# Learned estimates of DFT results for known or invented materials (not first-principles results)

the AlMg/a-SiO2 interface was studied in ML-r²SCAN (remark: a learned potential made the glass; this method failed a lab check), where its gate electrode EWF equals 3.52 eV.

Within ML-r2SCAN+rVV10 with HSE06 band edges, the Pb(100)–MoSSe monolayer (Se side down) interface (remark: this method failed a lab check) is found to have an n-type barrier height of 0.64 eV.

Within ML-GGA-PBEsol, In2IrO5 in P-62m is found to have a bulk modulus K of 184 GPa.

Within ML-HSE06, Cu3B2Sb9(Sb2) in C2/m, monoclinic is found to have an estimated VBM–CBM gap of 0.13 eV.

Within ML-r²SCAN, RbNa2B6O10Cl in P212121 is found to have a hole effective mass m_h* of 18.5 m₀.

Within ML-r2SCAN+rVV10 with HSE06 band edges, the VN(100)–HfS2 monolayer interface (remark: this method failed a lab check) is found to have an n-type barrier height of 0.26 eV.

Within ML-r²SCAN, a-Si18.7Ge17.3O48N16 (remark: a learned potential made the glass) is found to have an ε(0) of 6.12.

Pd3Sn(110) [Pm-3m] covered by YPtSb(110) [F-43m] was studied in ML-r2SCAN+rVV10 (remark: this method failed a lab check), where its work of separation equals 2.92 J/m^2.